{"compound": "Cu2SrBaS3", "space_group": "Pmmm", "system": "T/K = 300", "method": "ML-r2SCAN+rVV10", "lattice thermal conductivity without isotope scattering [W/mK]": 1.75}